ML estimates for real and hypothetical materials

Calculations on PtCd4 in P4/mmm with ML-r2SCAN yield a reflectance (633 nm) of 71.1 %. Calculations on CsNpO₄ in P2₁/c with ML-r2SCAN yield a volume of 19.6 Å³ per atom. Calculations on N22H32Te4 in P-1 with ML-r2SCAN+rVV10 yield a distance to the next valence band of 0.383 eV. With ML-r2SCAN+rVV10, we obtain for K2IrBr4F2 in I4/mmm a magnetisation of 0.043 T.